Calculated results with some random noise added

With approximate HSE06, we obtain for P occupying one Si site and P at a site normally held by Si on neighbouring sites in silicon a pair binding energy for a Fermi level at mid-gap of -1.06 eV.

With approximate HSE06, we obtain for a carbon atom occupying a boron site next to a boron vacancy in bulk hexagonal BN (remark: v_B can rearrange into a lower defect) an energy released by the reaction C_B(0) + v_B(-1) → C_B–v_B(-1) of 2.61 eV.

Calculations on an extra, interstitial hydrogen atom paired with a hydrogen atom at an interstitial site in wurtzite AlN with approximate HSE06 yield a stabilization energy of the pair in H_i(-1) + H_i(-1) → H_i–H_i(-2) of -0.06 eV.

Calculations on one Sr atom in place of a host Hf atom directly beside C substituting for O in polar orthorhombic HfO2 (Pca21) with approximate HSE06 yield an energy released by the reaction C_O(-1) + Sr_Hf(-2) → C_O–Sr_Hf(-3) of -0.24 eV.

With approximate HSE06, we obtain for the nearest-neighbour configuration of one Ta atom in place of a host Hf atom and Al at a site normally held by Zr in Hf0.5Zr0.5O2 in hafnia's polar orthorhombic form, with Hf and Zr in alternate (001) planes a defect-pair binding energy for Al_Zr(-1) + Ta_Hf(+1) → Al_Zr–Ta_Hf(0) of 0.37 eV.

With approximate HSE06, we obtain for the Si-on-Ga substitution paired with substitutional Sn on the Ga site at nearest-neighbour distance in wurtzite GaN a binding energy, neutral complex from neutral partners of -0.9 eV.

Calculations on Ti on In's site next to a vacancy of In in bixbyite In2O3 with approximate HSE06 yield a binding energy of the pair in charge state -2 of 1.75 eV.

With approximate HSE06, we obtain for a complex of Y occupying one Al site and Si at a site normally held by Al at nearest-neighbour separation in α-Al2O3 a fixed-charge binding energy for Si_Al(-1) + Y_Al(0) → Si_Al–Y_Al(-1) of 0.99 eV.

Calculations on a complex of Ge substituting for C and a H atom at an interstitial site in diamond with approximate HSE06 (remark: Ge_C–H_i(0) is lower with its parts further apart) yield a binding energy with pair and constituents neutral of -0.04 eV.

With approximate HSE06, we obtain for Al occupying one Si site and Sn substituting for Si on neighbouring sites in α-quartz SiO2 (P3221) a binding energy (positive if they attract) (Al_Si(+1) + Sn_Si(0) → Al_Si–Sn_Si(+1)) of 0.34 eV.

With approximate HSE06, we obtain for the nearest-neighbour pair of S at a site normally held by C and substitutional Ga on the Si site in 4H-SiC (P63mc) a neutral-state association energy of 3.65 eV.